# Values estimated by a neural network for materials that may not exist (not simulated directly)

Within ML-r²SCAN, Cu₂Al₂TeSe₃ (C2) is found to have a highest e_31,f under substrate clamping of 0.04 C m⁻².
BaCaBeAs₂ (Cmc2₁) was studied in ML-r2SCAN+rVV10 and r2SCAN, where its highest e_31,f under substrate clamping equals 0.8 C m⁻².
Within ML-r²SCAN, cubic AgIn₅S₈ is found to have a highest e_31,f under substrate clamping of 0.11 C m⁻².
Within ML-r²SCAN, Tl₂Ga₂TeS₃ (C2) is found to have a highest e_31,f under substrate clamping of 0.6 C m⁻².
BiAg₂AlSe₄ (I4̄2m) was studied in ML-r2SCAN+rVV10 and r2SCAN, where its highest e_31,f under substrate clamping equals 0.8 C m⁻².
Within ML-r²SCAN, Be₇Zn₈CdSe₁₆ (I4̄2d) is found to have a highest e_31,f under substrate clamping of 0.06 C m⁻².
Cu₂Ga₂Te₃S (C2) was studied in ML-r2SCAN+rVV10 and r2SCAN, where its highest e_31,f under substrate clamping equals 0.10 C m⁻².
Within ML-r2SCAN+U and PBEsol+U, Sr₃YMo₂O₉ (C2) is found to have a highest e_31,f under substrate clamping of 0.6 C m⁻².
PbHgSnS₄ (Ama2) was studied in ML-PBEsol+U, where its highest e_31,f under substrate clamping equals 0.6 C m⁻².
Within ML-r2SCAN+rVV10 and r2SCAN, SbAlO₃ (Cc) is found to have a highest e_31,f under substrate clamping of 1.1 C m⁻².
Mn₂ClF₃ (P2₁3) was studied in ML-r²SCAN, where its highest e_31,f under substrate clamping equals 0.35 C m⁻².
Within ML-r²SCAN, Ag2Al2Se3S (C2) is found to have a highest e_31,f under substrate clamping of 0.4 C m⁻².